ML-r2SCAN with hybrid band edges predicts that the a-Nb0.6Ga0.4O2.1–InGaAs2 interface (remark: a learned potential made the glass; this method failed a lab check) has a conduction band discontinuity (Nb0.6Ga0.4O2.1 minus InGaAs2) of 1.77 eV.
ML-r2SCAN predicts that Sr2Ni4PdBi3 [P-4m2] has a shear modulus μ of 22.0 GPa.